The (001) surface plane of NH4InI3 (Pmm2, orthorhombic) was studied in an ML model of the study of adsorption in HSE06 (starting from r2SCAN's structures), where its adsorption energy of S by HSE06 equals 0.62 eV.

Within an ML model of the study of adsorption in HSE06+D4 (starting from r2SCAN's structures), the (110) surface plane of Li3C3As2 (I2_13, cubic) is found to have an adsorption energy of S by HSE06+D4 of -0.93 eV.

Within an ML model of the study of adsorption in HSE06+D4 (starting from r2SCAN's structures), the (0001) surface of Hf3Mg6Co37Hg2 (R-3m) is found to have an adsorption energy of CO by HSE06+D4 of -1.28 eV.

Within ML-RPBE, the (10-1) surface plane of SmNi2As (P2_1/c, monoclinic) is found to have an adsorption energy of H by RPBE of -0.57 eV.

Within an ML model of the study of adsorption in HSE06 (starting from r2SCAN's structures), the (101) surface plane of Cd2SSe (I-42d, tetragonal) is found to have an adsorption energy of HCOO by HSE06 of 0.07 eV.

The (001) surface plane of Ni3PdPt2 (P2/m, monoclinic) was studied in ML-RPBE, where its adsorption energy of H by RPBE equals -0.24 eV.

The (001) surface plane of Ca2FeRu3Si4 (P-4m2, tetragonal) was studied in ML-RPBE, where its adsorption energy of H by RPBE equals -0.22 eV.

Within ML-RPBE, the (100) surface of La2Cu7Al (P-4m2) is found to have an adsorption energy of N by RPBE of -1.11 eV.